Estimated by a model fitted to DFT

At the surrogate r2SCAN+rVV10 level, P42/mnm TiO2(100) on P-3m1 SrMg2Sb2(10-11) shows an ideal work of separation (W_sep) of 0.6 J/m^2. According to surrogate r2SCAN+rVV10, Cmcm SrSn(010) on Pnma Pt3Ge2(100) has an ideal work of separation (W_sep) of 2 J/m^2. At the surrogate r2SCAN+rVV10 level, RuAl(110) on a RbCaF3(110) substrate (remark: this method failed a lab check: work of separation) shows an ideal work of separation (W_sep) of 0.7 J/m^2. At the surrogate r2SCAN+rVV10 level, a Hf(0001) coating on LiF(001) (remark: this method failed a lab check: a work of adhesion's change between two substrates) shows a separation work of 0.5 J/m^2. According to surrogate r2SCAN+rVV10, Ti4O5(001) on a TiSb2(110) substrate has an ideal work of separation (W_sep) of 1.7 J/m^2. According to surrogate r2SCAN+rVV10, Ta3B2(100) on a VTc(110) substrate has an ideal work of separation (W_sep) of 5.3 J/m^2. At the surrogate r2SCAN+rVV10 level, Ta(100) on a Ca3VN3(001) substrate (remark: this method failed a lab check: work of separation) shows an ideal work of separation (W_sep) of 3 J/m^2. At the surrogate r2SCAN+rVV10 level, Gd2Ti2O7(110) on a CuBr(110) substrate shows an ideal work of separation (W_sep) of 0.5 J/m^2.